Cd3Te2Se (I-4m2) | ML-DFT-HSE06 | estimated direct gap Eg^dir: 1.45 eV
Br1 Mo1 O4 Tm1 (C2/m, #12) | ML-DFT-r2SCAN (remark: 4f levels left out) | estimated direct gap Eg^dir: 2.41 eV
RbTl2I3 (I4/mmm) | ML-DFT-HSE06 | estimated direct gap Eg^dir: 3.28 eV
Cl1 Te1 Tl1 (P2_1/c, #14) | ML-DFT-HSE06 | estimated direct gap Eg^dir: 1.94 eV
Y2O2Te (yttrium oxytelluride) (Amm2, #38) | ML-DFT-r2SCAN | estimated direct gap Eg^dir: 2.31 eV
Li2W2O7 (R3) | ML-DFT-HSE06 | estimated direct gap Eg^dir: 4.71 eV
Rb3Mn2CoBr8Cl (Pnma) | ML-r2SCAN+U+rVV10 | estimated direct gap Eg^dir: 2.62 eV
O6 Pt3 Rb2 U1 (Fmmm, #69) | ML-DFT-r2SCAN | estimated direct gap Eg^dir: 0.62 eV
Al2 Be1 Cd1 La6 Te14 (P6_3mc, #186) | ML-DFT-HSE06 | estimated direct gap Eg^dir: 1.71 eV
LiAgIrF6 (C2/c) | ML-DFT-HSE06 | estimated direct gap Eg^dir: 1.66 eV
Mo1 O6 Y2 (P2_12_12_1, #19) | ML-r2SCAN+U | estimated direct gap Eg^dir: 3.23 eV
Hf2 Te6 Th1 (P-31m, #162) | ML-DFT-HSE06 | estimated direct gap Eg^dir: 1.42 eV
HgTm2S4 (Fd-3m) | ML-DFT-HSE06 (remark: 4f levels left out) | estimated direct gap Eg^dir: 1.35 eV
Al1 K1 Te2 (C2/c, #15) | ML-DFT-HSE06 | estimated direct gap Eg^dir: 2.94 eV
C16H13SeORu (Cc, #9) | ML-r2SCAN+rVV10 | estimated direct gap Eg^dir: 2.04 eV
Ca2LaMoN4 (Pmn21) | ML-DFT-HSE06 | estimated direct gap Eg^dir: 1.34 eV
K2 N1 O3 Sr1 Ta1 (Pc, #7) | ML-r2SCAN+rVV10 | estimated direct gap Eg^dir: 3.13 eV
In24 N1 P20 Sb3 (C2/c, #15) | ML-DFT-HSE06 | estimated direct gap Eg^dir: 0.84 eV
In1 La3 O6 (P-1, #2) | ML-DFT-r2SCAN | estimated direct gap Eg^dir: 3.66 eV
Co1 O33 P6 Pd1 V8 (P-1, #2) | ML-DFT-HSE06 | estimated direct gap Eg^dir: 1.62 eV
Ca3 In3 Te10 Zn2 (P1, #1) | ML-DFT-HSE06 | estimated direct gap Eg^dir: 1.05 eV
Br2 F4 Rb2 Sn1 (P2/c, #13) | ML-r2SCAN+rVV10 | estimated direct gap Eg^dir: 3.89 eV
Ba2ZnCo2O6 (P-1) | ML-r2SCAN+U | estimated direct gap Eg^dir: 1.81 eV
WAs6O12 (R-3) | ML-DFT-HSE06 | estimated direct gap Eg^dir: 3.54 eV
SrLa2O4 (I4/mmm) | ML-DFT-HSE06 | estimated direct gap Eg^dir: 4.28 eV
Cs3 Mo1 Te3 (C2/m, #12) | ML-r2SCAN+rVV10 | estimated direct gap Eg^dir: 0.97 eV
F3 K1 O1 Se1 (P2_1, #4) | ML-DFT-HSE06 | estimated direct gap Eg^dir: 6.38 eV
S4 Sr2 V1 (Pnn2, #34) | ML-DFT-HSE06 | estimated direct gap Eg^dir: 1.72 eV
Cl13 F7 Sb4 (P1, #1) | ML-DFT-HSE06 | estimated direct gap Eg^dir: 3.23 eV
Li3 O7 P2 Tl1 (C2, #5) | ML-DFT-r2SCAN | estimated direct gap Eg^dir: 4.89 eV
Bi2 Cs3 Nb1 O12 V2 (C2/c, #15) | ML-DFT-r2SCAN | estimated direct gap Eg^dir: 3.39 eV
Ba2CuSO6 (I4/mmm) | ML-DFT-r2SCAN | estimated direct gap Eg^dir: 1.02 eV